According to ML-r2SCAN meta-GGA, RbCoS2 (space group R-3m, no. 166) has a low-frequency dielectric constant of 11.